Predictions of a model fitted to DFT for real and hypothetical materials (not first-principles results)

orthorhombic YHf6Cr6Ge7 (Pmc21, orthorhombic) | ML-r²SCAN | G-modulus: 85 GPa
KTi4S8 (R-3m), (10-14) surface | ML-r²SCAN | ΔE_OOH* (r2SCAN): 3.49 eV
La2H4Se (R-3m), H migration by the interstitial mechanism, charge: 2, path: the easiest | ML-HSE06 on a learned potential's paths | migration energy: 0.50 eV
triclinic La5Cu4SiAl15 (P1, triclinic) | ML-r²SCAN | bulk modulus K: 83 GPa
cubic CdGa4Si4O15 (Fd-3m, cubic) | ML-r²SCANh (remark: without LO-TO splitting) | ω_max(Γ): 1027 cm-1
MgSTe (Te content 6.25%)/Al0.0625Ga0.9375P0.875Sb0.125 heterojunction on ZnSe(001) | ML-HSE06+SOC (remark: this method failed a lab check) | VBO (MgS0.9375Te0.0625 relative to Al0.0625Ga0.9375P0.875Sb0.125): -1.69 eV
CePtCd (P-62m) | ML-r²SCAN | estimated E_gap: 0.00 eV
triclinic Al3Zn8Hg4Sb3Te12 (P1, triclinic) | ML-r²SCAN+rVV10 | formation energy: -0.36 eV atom⁻¹
crystalline Cd on amorphous HfSiO4 with 2 O/nm² between them | ML-r²SCAN (remark: a learned potential made the glass) | unrelaxed work of separation: 1.41 J m⁻²
Tc in Ta at 550 K | ML-r²SCAN | free energy of solute segregation to grain boundaries: -0.19 eV
Sm2O3 (Ia-3) | ML-r²SCAN | formation energy: -3.77 eV atom⁻¹
Nb3Ga on Si(111) | ML-r²SCAN | interface energy: 0.05 J m⁻²
trigonal Ba6SrCa5 (P3m1, trigonal) | ML-r²SCAN | Drude plasma energy ħΩ_p: 1.21 eV
rhombohedral Ni3CrO8 (R-3m, rhombohedral), temperature: 300 | ML-r²SCAN | κ_L (avg., isotopically pure, 300 K, r2SCAN-BTE): 75 W/(m·K)
monoclinic Tm2YDyS6 (P21/c, monoclinic) | ML-r²SCAN | low-frequency dielectric constant: 18.9
rhombohedral Cs4ScPu3S8 (R-3m, rhombohedral) | ML-r²SCAN+rVV10 | electron effective mass: 11.2 m₀
interface between RhIn and Si(110) | ML-r²SCAN | interface energy: -0.14 J m⁻²
tetragonal VPd5Ag2 (I4/mmm, tetragonal) | ML-r²SCAN | G-modulus: 56 GPa
Co(0001) on SnO2(101) (rutile structure) | ML-r²SCAN+rVV10 with HSE06 band edges | electron injection barrier: -0.05 eV
monoclinic HNd2RuO6 (P21/c, monoclinic) | ML-r²SCAN and HSE06 | low-frequency dielectric constant: 19.6
tetragonal Bi2OS2 (P4/nmm, tetragonal), H interstitial defect | an ML model of the study of a defect (r²SCAN+rVV10, against HSE06's band edges) (remark: further charges may be stable) | defect formation enthalpy at mid-gap E_F under the growth conditions most favourable to the defect: 0.53 eV
orthorhombic TiMo15 (Cmmm, orthorhombic) | ML-r²SCAN | Drude plasma energy ħΩ_p: 7.24 eV
Ba2PdPb (P21/m) | ML-r²SCAN | Drude plasma energy ħΩ_p: 1.10 eV
TiSb2(110) [I4/mcm] grown on Cu(111) [Fm-3m] | ML-r²SCAN+rVV10 (remark: this method failed a lab check) | work of interfacial separation: 2.38 J m⁻²
triclinic MnInAlTe3Se (P-1, triclinic) | ML-r²SCANh | estimated E_gap: 1.93 eV
melt-quenched amorphous Zn0.73Ga0.27O1.135 | ML-r²SCAN+rVV10 (remark: a learned potential made the glass) | formation energy per atom: -1.68 eV atom⁻¹
Mg(S2)F3 (P42/mnm) | ML-r²SCAN+rVV10 | estimated E_gap: 1.54 eV
LaSe(100) [Fm-3m]/AgLaOS(001) [P4/nmm] Schottky contact | ML-r²SCAN+rVV10 with HSE06 band edges (remark: this method failed a lab check) | electron injection barrier: 0.34 eV
Rb3Ba2NpO6 (C2/m), at 300 K | ML-r²SCAN | isotope-pure lattice thermal conductivity (LTC): 1.95 W/(m·K)
interface between Ti2Ga3 and ZnO(0001) | ML-r²SCAN | interface energy: -1.92 J m⁻²
orthorhombic TiMn2Zn3Bi2O10 (Ama2, orthorhombic) | ML-r²SCAN+U | G-modulus: 34.4 GPa
MnCuAu4 (P4/mmm) | ML-r²SCAN | Drude plasma energy ħΩ_p: 6.54 eV